A fitted model's guesses for known or invented materials.

## AgMg (110) coating on O-terminated PtCoO$_2$ (01$\bar{1}$1)
ML-r2SCAN+rVV10 results
remark: this method failed a lab check
interfacial cleavage energy: 2.45 J/m^2

## cubic NbN (100)/Sc$_4$C$_3$ (110) stack, coincidence cell 2
ML-r2SCAN+rVV10 results
remark: this method failed a lab check
work of separation (WoS): 2.35 J/m^2

## Hf$_3$Ge$_2$/InGaP$_2$ (110) metal-semiconductor junction
ML-r2SCAN with HSE06 band edges results
remark: this method failed a lab check
electron Schottky barrier: 0.79 eV

## lithium metavanadate in Pm$\bar{3}$m, No. 221, (100) facet
ML-DFT (r2SCAN) results
energy of oxygen adsorption with the regularized-restored SCAN (r²SCAN) functional: 3.42 eV

## crystalline NbRe/amorphous Al$_2$O$_3$ gate stack
ML-DFT (r2SCAN) results
remark: a learned potential made the glass
unrelaxed work of adhesion: 2.92 J/m^2

## crystalline PbRh/amorphous Al$_2$O$_3$ gate stack
ML-DFT (r2SCAN) results
remark: a learned potential made the glass
unrelaxed work of adhesion: 0.38 J/m^2

## Ca3WO6 in R-3, Cr on W's site
ML-r2SCAN with HSE06 band edges results
remark: further charges may be stable
(0/1-) defect level above the top of the valence band: 2.02 eV

## Ag2Mo3Te3O16 in C2
ML-DFT (r2SCAN) results
m$_e$*: 5.5 m0